Surrogate-model predictions

| crystal | functional | remark | work of separation [J/m²] |
|---|---|---|---|
| film of orthorhombic K$_{2}$Se$_{3}$(010) on orthorhombic Ag$_{2}$O$_{3}$(010) | estimated r2SCAN+rVV10 | - | 1.68 |
| film of C49 ZrSi$_{2}$(010) on scheelite-type CaZnF$_{4}$(101) | estimated r2SCAN+rVV10 | this method failed a lab check: work of separation | 1.82 |
| film of β-Ta$_{2}$N(10$\bar{1}$0) on cubic AlP(110) | estimated r2SCAN+rVV10 | this method failed a lab check: work of separation | 2.39 |
| film of CsCl-type TmTl(111) on SiC(111)A (F$\bar{4}$3m) | estimated r2SCAN+rVV10 | this method failed a lab check: work of separation | 3.55 |